ML-r2SCAN gives Mg₁₂In₈Ga₅Ag₁₀ (F4̄3m) a solar absorptivity of the opaque material of 21.4 %.